Neural-network predictions for real and hypothetical materials:

Crystal; Space group; Functional; Hole effective mass [m_e]
CsRbTiSe3; Cm; ML-r²SCAN+rVV10; 1.15